Surrogate-model predictions for real and hypothetical materials (not simulated directly)

| Crystal | Symmetry | Method | Hole effective mass in the ab plane [m₀] |
|---|---|---|---|
| BiLi3Cl6 | P4_2/m | ML-r2SCAN+rVV10 | 3.6 |
| RbPuAs2O8 | P-3 | ML-r2SCAN meta-GGA | 8.2 |
| AlInTeO6 | P4_2nm | ML-r2SCAN meta-GGA | 1.52 |
| LaPSe4 | I-4 | ML-r2SCAN meta-GGA | 1.08 |
| PtTi2O6 | P-31m | ML-r2SCAN meta-GGA | 2.94 |
| Ag2LuLaTe2Se2 | P-3m1 | ML-r2SCAN+rVV10 | 0.44 |
| CsFrBr2 | R-3m | ML-r2SCAN+rVV10 | 4.5 |
| KCsCl2F2 | I4mm | ML-r2SCAN+rVV10 | 4.2 |
| Lu3TeO9B | P6_3 | ML-r2SCAN meta-GGA | 9.9 |
| Y2H2BrCl3 | P3m1 | ML-r2SCAN+rVV10 | 2.42 |
| InYSeS | R3m | ML-r2SCAN+rVV10 | 0.63 |
| K2OCl5 | I4mm | ML-r2SCAN+rVV10 | 3.2 |
| Bi2BaK4 | R-3m | ML-r2SCAN+rVV10 | 2.77 |
| TcIn3Rb3O8 | R-3m | ML-r2SCAN meta-GGA | 4.0 |
| PbB12H12 | P31c | ML-r2SCAN meta-GGA | 2.77 |
| Be2Ag2CsF7 | R32 | ML-r2SCAN meta-GGA | 18.8 |